ML estimates for real and hypothetical materials

crystal  symmetry  functional  result
Ta-Ti-Pt-Rh compound Ta3Ti2Pt21Rh  Pm  ML-r2SCAN meta-GGA  estimated band gap 0.00 eV
SrSn2Bi2As4  P-3m1  ML-DFT (PBEsol)  bulk modulus B0 50.6 GPa